Estimated by a model fitted to DFT

## BeTe(110) (F4̄3m)/LaGaO₃(001) (Pnma) stack
ML-predicted r2SCAN+rVV10 results
work of separation W_sep: 1.76 J m⁻²

## P-4m2 AlInAs2(100) [zincblende (110)] on R-3m Ba2NF(10-14)
ML-predicted r2SCAN+rVV10 results
work of separation W_sep: 0.87 J m⁻²

## V₃Sb(111) (Pm3̄n)/Ir₂P(111) (Fm3̄m) stack
ML-predicted r2SCAN+rVV10 results
work of separation W_sep: 4.81 J m⁻²

## AuZn(110) (Pm3̄m)/Zr₂Si(211) (I4/mcm) stack
ML-predicted r2SCAN+rVV10 results
work of separation W_sep: 3.11 J m⁻²